Surrogate-model predictions for real and hypothetical materials:

| Crystal | Space group | System | Method | Remark | Result |
|---|---|---|---|---|---|
| In₃CoCu₃Si₂SnIr₂ | P3m1, No. 156 | - | ML-DFT (r2SCAN) | - | imaginary part of the dielectric constant due to interband transitions at 2 eV 20.0 |
| Cu₈Ga₄TiScDy₂ | P4/nmm, No. 129 | - | ML-DFT (r2SCAN) | - | C13 94 GPa |
| GaNi₂Mg₂ | C2/c, No. 15 | - | ML-DFT (r2SCAN) | - | N(E_F) 0.333 per eV per atom |
| Sc2IrRhZn | P4/nmm | - | ML-DFT (r2SCAN) | - | imaginary permittivity ε″ at 633 nm 15.9 |
| Zn5Te4S | R3m | - | ML-r2SCAN+rVV10 | - | estimated band gap with SOC 0.68 eV |
| Ta9SnSeS3 | P4mm | - | ML-r2SCAN+rVV10 | - | plasmonic FOM (−Re ε/Im ε) at 633 nm 0.04 |
| Pt₉Ir₄SnFe₈Ta₁₁ | Cmmm, No. 65 | - | ML-DFT (r2SCAN) | - | DOS(E_F) 0.477 per eV per atom |
| Mg4Mn8Al2GaNi | P4/mmm | - | ML-DFT (r2SCAN) | - | reflectance (λ = 550 nm) 52.3 % |
| AlRh₆Ca₂B | R3̄m, No. 166 | - | ML-DFT (r2SCAN) | probably metallic, and in good metals electrons carry most of the heat | amorphous limit of the lattice thermal conductivity 0.93 W/(m·K) |
| Ga₂MnSiO₆ | R3, No. 146 | - | ML-r2SCAN+U | - | T_MF 7.8 K |
| AlCa₂LiGe₂ | P1̄, No. 2 | - | ML-DFT (r2SCAN) | - | elastic anisotropy (universal index) 0.259 |
| Fe3Si on Si(110) | - | - | ML-r2SCAN with HSE06 band edges | this method failed a lab check | p-type Schottky barrier 0.68 eV |
| ZrBAsN₄ | R3, No. 146 | - | ML-DFT (r2SCAN) | - | ω_LO,max 1376 cm^-1 |
| BeYCsSe₃ | Cmcm, No. 63 | - | ML-r2SCAN and r2SCAN+rVV10 | - | refractive index n 2.19 |
| Sb₁₆Se₂₁W₃ | P1̄, No. 2 | neutral W vacancy, W-rich | ML-r2SCAN+rVV10 | - | change in net magnetic moment 0.01 Bohr magnetons |
| RbMnVCl6 | P312 | - | ML-r2SCAN+U+rVV10 | - | ab-plane hole mass 7.2 mₑ |